Neural-network predictions for known or invented materials (not first-principles results):

Ba6V2In3Sb3Te15S2 in P-1; ML-r²SCAN+rVV10; mean electron effective mass: 2.43 electron masses
YBiS₃ in #160; ML-r²SCAN+rVV10; mean electron effective mass: 0.59 electron masses
Sn₂Sb₂Te₄O in #164; ML-r²SCAN+rVV10; mean electron effective mass: 0.195 electron masses
Sr3Ca3As4P2 in P-62m; ML-r²SCAN+rVV10; mean electron effective mass: 0.250 electron masses